Compound; Space group; Functional; Remark; Result
LaY4Bi5; Fmmm; ML-r²SCAN+rVV10; -; formation energy -1.1 eV per atom
Mn2 Si1 Zr1; No. 123; ML-DFT-r2SCAN; -; formation energy -0.3 eV per atom
amorphous B-S-Ag (16 at.% S and 14 at.% Ag, balance B); -; ML-r²SCAN+rVV10; a learned potential made the glass; density 4.9 g/cm³
CrB-type NiB(010)/monoclinic Cu2SnS3(010) Schottky contact; -; ML-r²SCAN+rVV10 with HSE06 band edges; this method failed a lab check; electron barrier 0.0 eV
C32H34B2Nb4O4; No. 2; ML-r²SCAN+rVV10; -; electron effective mass 10 electron masses
amorphous germanium tantalum oxide (Ge0.59Ta0.41O2.205); -; ML-r²SCAN+rVV10; a learned potential made the glass; formation energy -2.3 eV/atom
Ta4 Ti4 W3; No. 12; ML-DFT-HSE06; -; estimated band gap 0.0 eV
Fe2 O6 Te1; No. 150; ML-DFT-r2SCAN; -; electronic permittivity by r2SCAN 5.6